Compound & Space group & Method & Result \\
\hline
Rh$_{6}$MgGe$_{4}$ & P$\bar{6}$m2, hexagonal & ML-r2SCAN & total magnetic moment per atom 0.00 μB/atom \\
LiCa2AgO4 & P4/mmm & ML-r2SCAN & energy spacing of the two uppermost valence bands 0.24 eV \\
Pt2ZnH & P4mm & ML-r2SCAN & reflection dip wavelength λ$_{dip}$ 544 nm \\
CdSr$_{4}$O$_{5}$ & I4/m, tetragonal & ML-r2SCAN & atomic volume 16 Å^3/atom \\